Task: estimate the ML-r²SCAN result for Nb₃Zn₂₉In₈Ga₁₂ in P1, No. 1.
Answer: predicted band-gap energy 0.0 eV

Q: What does ML-r²SCAN give for chromium in rhodium at 500 K?
A: The free energy change per solute atom on segregation from the bulk to grain boundaries is -0.1 eV.

Task: estimate the ML-r²SCAN result for DyPdCd₂ in Cmcm, No. 63.
Answer: Drude plasma energy ħΩ_p 4.2 eV

Task: estimate the ML-HSE06 result for amorphous As23Sb19Si13Te45 (remark: a learned potential made the glass).
Answer: predicted Eg (without band tails) 1.4 eV

Task: estimate the ML-r²SCAN+rVV10 result for a Re(0001)/SrMoO₄(112) stack (remark: this method failed a lab check).
Answer: W_sep 1.0 J m-2

Q: What does ML-RPBE give for an Al₂BiV₂(001) slab in I4/mmm, No. 139?
A: The adsorption energy of atomic oxygen at the GGA-RPBE level is -0.1 eV.

Task: estimate the ML-r²SCAN+rVV10 result for P6₃/mmc WS₂(0001) on a Pbam PbZrO₃(011) substrate (remark: this method failed a lab check).
Answer: W_sep 0.4 J m-2

Q: What does ML-r²SCAN+rVV10 give for Fr14KCd14SbAs7Br27 in P3m1?
A: The incompressibility is 20 GPa.

Task: estimate the ML-r²SCAN+rVV10 result for AgPbSbBi3 in Imm2.
Answer: predicted band-gap energy 0.0 eV

Q: What does ML-r²SCAN give for the (100) surface of LiAlB4C4 in P21/c?
A: The E_vac − E_VBM is 2.7 eV.

Task: estimate the ML-HSE06 with spin-orbit coupling where it matters, averaged at 300 K, over all directions result for Ga7BSb8 in F-43m.
Answer: direction-averaged hole mass from HSE06 0.25 mₑ

Q: What does ML-r²SCAN+rVV10 give for a Pb(111) contact to 1L MoSe₂?
A: The unrelaxed W_sep is 0.4 J m-2.

Task: estimate the ML model of a dielectric-dependent hybrid+SOC result for PbSn0.5Ti0.5O3/Sr0.5Pb0.5Hf0.75Ti0.25O3 on SrZrO3(001) (remark: this method failed a lab check).
Answer: conduction band step from PbSn₀.₅Ti₀.₅O₃ to Sr₀.₅Pb₀.₅Hf₀.₇₅Ti₀.₂₅O₃ 0.5 eV

Q: What does ML-r²SCAN give for Au₂P₇ in P3̄1m, No. 162?
A: The shear modulus is 43 GPa.

Task: estimate the ML-r²SCAN result for LaAuGe3 in I4mm.
Answer: incompressibility 86 GPa

Q: What does ML-r²SCAN give for a-Al₂O₃ covered by Bi₃Ta (remark: a learned potential made the glass)?
A: The rigid work of separation is 0.2 J m-2.

Q: What does ML-r²SCAN give for a neutral palladium vacancy defect in La₃Pd₂In₉ in Cm, No. 8 (Pd-rich growth conditions)?
A: The formation energy E_f is 1.6 eV.

Task: estimate the ML-PBEsol result for Pd₆Tl₇ in Immm, No. 71.
Answer: electrical resistivity at 300 K 29 μΩ cm

Task: estimate the ML-r²SCAN result for amorphous SiO2/HfO2 with an oxide layer of 75% Nb and 25% Li (remark: a learned potential made the glass; this method failed a lab check; the HfO2 is largely crystalline).
Answer: threshold voltage shift -0.43 V

Task: estimate the ML-HSE06+SOC result for the interface of HgₓCd₁₋ₓS (x = 0.3125) with GaAs₁₋ₓSbₓ (x = 0.0625) on a (110) In₀.₁₂₅Al₀.₈₇₅As substrate (remark: this method failed a lab check).
Answer: conduction band step from Hg₀.₃₁₂₅Cd₀.₆₈₇₅S to GaAs₀.₉₃₇₅Sb₀.₀₆₂₅ 0.6 eV

Task: estimate the ML-r²SCAN result for gallium in gold at 550 K.
Answer: free energy change per solute atom on segregation from the bulk to grain boundaries -0.3 eV

Task: estimate the ML-r²SCAN+rVV10 result for YIrSn₂ in Immm, No. 71.
Answer: incompressibility 111 GPa

Task: estimate the ML-r²SCAN result for NbZn in Cmcm, No. 63.
Answer: incompressibility 157 GPa

Q: What does ML-HSE06 with spin-orbit coupling where it matters, over all directions give for Ba2ZrSe4 in I4/mmm?
A: The me* is 0.24 mₑ.

Q: What does ML-PBEsol give for Bi2P3CN8 in P-421m?
A: The incompressibility is 113 GPa.

Q: What does ML-r²SCAN+D3 give for Se-Te-Ge glass (26 at.% Te and 20 at.% Ge, balance Se) (remark: a learned potential made the glass)?
A: The predicted Eg (without band tails) is 1.4 eV.

Q: What does ML-r²SCAN+rVV10 give for CoZrF₆ in R3̄, No. 148?
A: The formation enthalpy is -3.4 eV atom⁻¹.

Task: estimate the ML-HSE06 result for LiGaCr2O8 in C2/m.
Answer: optical permittivity ε_opt 3.7

Task: estimate the ML-r²SCAN result for Sr₂HfN₃ in P1̄, No. 2 (remark: without LO-TO splitting).
Answer: highest phonon wavenumber at q = 0 (without LO–TO splitting) 828 cm^-1

Task: estimate the ML-r²SCAN result for Co₅Ni₂Pt₅ in P4/mmm, No. 123.
Answer: incompressibility 227 GPa

Task: estimate the ML-HSEsol result for BaMgO₂ in R3̄m, No. 166.
Answer: static dielectric constant 27

Q: What does ML-r²SCAN give for the (001) surface of LuCuSiGe in I41md?
A: The electron work function is 4.6 eV.